Machine-learning estimates for possibly hypothetical materials (not first-principles results).

[ML-r2SCAN+rVV10] fcc Rh(100)/orthorhombic AlGaN2(100) [wurtzite (11-20)]: interface dipole = 0.40 eV
[ML-DFT-r2SCAN] rhombohedral GaKO2 (R-3c, No. 167): Poisson ratio = 0.301
[ML-DFT-r2SCAN] tetragonal Mn4P (P-421c, No. 114): hydrostatic bulk modulus = 87 GPa
[ML-DFT-r2SCAN] Zr2Zn4Ho2B (I4/mmm): reflectance (633 nm) = 52.7 %
[ML-r2SCAN+rVV10] hexagonal TaB2(10-11)/cubic KZnF3(100): shortest distance across = 2.13 Å
[ML-r2SCAN+U+rVV10] Ag2FeBr4 (I-42m): bulk over shear modulus = 4.03
[ML-DFT-r2SCAN] tetragonal MgSiN2 (I-42d, No. 122), at 300 K: four phonon percent of heat carrying phonons scattering = 2.05
[ML-DFT-r2SCAN] rhombohedral Ir2SnV (R-3m, No. 166): permittivity at 633 nm (ε1) = 8.9
[ML-DFT-r2SCAN] monoclinic WNdO4Cl (C2/m, No. 12), at 300 K: median lifetime (heat carriers) = 5.0 ps
[ML-DFT-r2SCAN] TmZn2 (P-62m): interband ε2 (1.25 eV) = 28.0
[ML-DFT-r2SCAN] orthorhombic Rh2Fe10Al6ScHf (C222, No. 21): reflectance (633 nm) = 56.7 %
[ML-r2SCAN+U] tetragonal ThPb2O4 (P42/mbc, No. 135): vibrational free energy (298 K) = -4 meV/atom
[ML-r2SCAN+rVV10] tetragonal PbBa3Br8 (I4/mmm, No. 139): cohesive energy = 3.97 eV/atom
[ML-DFT-r2SCAN] orthorhombic Sn4MgNa2GeO11 (Pmn21, No. 31): highest longitudinal phonon frequency at gamma = 784 cm-1
[ML-DFT-r2SCAN] orthorhombic ThZnN2 (Pna21, No. 33): largest harvesting figure = 7.97 GPa
[ML-DFT-r2SCAN] triclinic MgSe2O7 (P-1, No. 2): Young's modulus = 47.5 GPa
[ML-DFT-r2SCAN] SrNiSb3 (Pbcm): estimated band gap with spin-orbit coupling = 0.00 eV
[ML-DFT-r2SCAN] NpAu2Ir2 (I4/mmm): colour CIELAB (L*) = 79.9
[ML-r2SCAN with HSE06 band edges] interface between Pt2Ge and CdSe(000-1) (remark: this method failed a lab check): hole barrier = 1.16 eV
[ML-r2SCAN+rVV10] tetragonal InCuAsO5 (P4/nmm, No. 129): cohesive energy = 4.31 eV/atom
[ML-DFT-r2SCAN] monoclinic YNaP2O7 (P21, No. 4): largest longitudinal d = 6.1 pC/N
[ML-DFT-r2SCAN] orthorhombic Al8Sc31IrLa4Ca4 (Pmmm, No. 47): largest atomic moment = 0.285 μB
[ML-DFT-r2SCAN] monoclinic Zr4TaN2 (C2/m, No. 12): permittivity at 633 nm (ε2) = 18.6
[ML-DFT-r2SCAN] triclinic ZnTi2Li10BaP20 (P-1, No. 2): strongest infrared line = 308 cm-1
[ML-DFT-r2SCAN] monoclinic PrScO4 (Cm, No. 8): strongest infrared line's intensity = 927 km/mol
[ML-DFT-r2SCAN] monoclinic MgPr2SiO6 (P21/c, No. 14): vibrational free energy (50 K) = 71.8 meV/atom
[ML-DFT-r2SCAN] Ag2SiF6 (P21/c): electron polaron mass = 1.61 m_e
[ML-r2SCAN+U] rhombohedral MnCu3Na3O8 (R-3m, No. 166): distance to the next conduction band of its spin = 0.11 eV
[ML-r2SCAN+U and HSE06] triclinic Ga4OF11 (P1, No. 1): largest longitudinal d = 3.7 pC/N
[ML-DFT-r2SCAN] tetragonal Ca9Mn3Sn2P6Rh5 (P4/mmm, No. 123): elastic constant (C33) = 103 GPa
[ML-r2SCAN+U+rVV10] FeSr2F6 (P-1): mean phonon frequency = 229 cm-1
[ML-DFT-r2SCAN] monoclinic GaSn2Ni2 (C2/m, No. 12): Poisson ratio = 0.297